# Estimates from a network trained on simulations for real and hypothetical materials

We ran ML-r²SCAN+U on KBa₂PuO₆ (P2₁/c) and found that its formation enthalpy is -2.76 eV atom⁻¹. When praseodymium on the silicon site in Sn₂GeSi (I4̄2d) is calculated with ML-r²SCAN with HSE06 band edges (remark: further charges may be stable; 4f levels left out), the charge-state transition level (+/0) referenced to the VBM is 0.22 eV. We ran ML-r²SCANh on P₃N₅ (Pnnm) (remark: without LO-TO splitting) and found that its top zone-centre optical mode is 1480 cm-1. We ran ML-r²SCAN+D3 on amorphous Te₀.₈Ga₀.₁₃As₀.₀₇ (remark: a learned potential made the glass) and found that its predicted E_g excluding tail states is 0.90 eV. When amorphous silicon aluminum oxynitride (Al/(Si+Al) = 0.15, N/(N+O) = 0.09) is calculated with ML-r²SCAN+rVV10 (remark: a learned potential made the glass), the E is 86 GPa. We ran ML-r2SCAN on Ra₃Sn (Pnma) and found that its resistivity ρ at 300 K is 178 μΩ cm. We ran ML-r²SCAN+rVV10 on PdPtS₃ (P1̄) and found that its elastic shear modulus is 24.0 GPa. We ran ML-LDA on a (1 0 5) slab of Sc₂Al₄NiRu₅ (Immm) and found that its work function is 4.65 eV.